Estimates for ideal, clean interfaces

La2Pd2O5(100) (P4_2/m)/Sr2NBr(0001) (R-3m) interface by estimated r²SCAN+rVV10 => ideal work of separation (W_sep) 0.46 J m-2
HoMg(100) (Pm-3m)/Ti6Ge5(010) (Ibam) interface by estimated r²SCAN+rVV10 => ideal work of separation (W_sep) 2.71 J m-2
Pr2O2S(01-11) (P-3m1)/Sb2S3(101) (Pnma) interface by estimated r²SCAN+rVV10 => ideal work of separation (W_sep) 0.58 J m-2
I4/mmm In(110) on P-3m1 Ni2In3(01-11) by estimated r²SCAN+rVV10 => ideal work of separation (W_sep) 1.61 J m-2
Bi(0001) in contact with PbF2(111) by estimated r²SCAN+rVV10 (remark: this method failed a lab check: a work of adhesion's change between two substrates) => separation work 0.29 J m-2
InP(100) (F-43m)/Ag3PO4(100) (P-43n) interface by estimated r²SCAN+rVV10 => ideal work of separation (W_sep) 1.48 J m-2
Zr5Te4(110) (I4/m)/KNbO3(010) (Amm2) interface by estimated r²SCAN+rVV10 (remark: this method failed a lab check: work of separation) => ideal work of separation (W_sep) 0.97 J m-2
NiSb(10-11) (P6_3/mmc)/As(0001) (R-3m) interface by estimated r²SCAN+rVV10 => ideal work of separation (W_sep) 1.19 J m-2